Calculated results with some random noise added

When As on Si's site next to Mg on Si's site in 4H-SiC (P63mc) is calculated with approximate HSE06, the pair binding energy (> 0 is attractive) for (As_Si-Mg_Si)^0 from As_Si^1+ + Mg_Si^1- is 0.56 eV.
We ran approximate HSE06 on a pair made of a germanium-for-yttrium substitution and a nitrogen-for-oxygen substitution in C-type Y2O3 and found that its (0/2−) thermodynamic transition level below the conduction band edge is 1.68 eV.